# Predictions of a model fitted to DFT for possibly hypothetical materials (not simulated directly)

[ML-r2SCAN+rVV10] (100) SiTeSe surface (space group P21/c): ionization potential = 5.71 eV
[ML-r2SCAN] (11-20) Al4IrF15 surface (space group R-3c): ionization potential = 7.99 eV
[ML-r2SCAN+rVV10] (10-14) cesium nitrate surface (space group R-3c): ionization potential = 5.77 eV
[ML-r2SCAN] (100) nitrogen trifluoride surface (space group Pa-3): ionization potential = 9.37 eV
[ML-r2SCAN] (10-1) Na6Mo10O33 surface (space group P-1): ionization potential = 7.39 eV
[ML-r2SCAN] (20-1) Ag3Pt2F14 surface (space group C2/m): ionization potential = 8.42 eV
[ML-r2SCAN+U] (10-2) Na3Cd2AuO6 surface (space group C2/m): ionization potential = 4.79 eV
[ML-r2SCAN+rVV10] Zn2CdTe3 (space group P42/mmc), (111) surface: ionization potential = 5.43 eV
[ML-r2SCAN] (211) As4TeO13 surface (space group Imma): ionization potential = 7.76 eV
[ML-r2SCAN+rVV10] (011) tin diselenide surface (space group P21/c): ionization potential = 5.98 eV
[ML-r2SCAN+rVV10] Tl4SrTe3 (space group I4/mcm), (001) surface: ionization potential = 4.47 eV
[ML-r2SCAN+U] (110) Rb3ZnCr4F23 surface (space group Ibam): ionization potential = 8.27 eV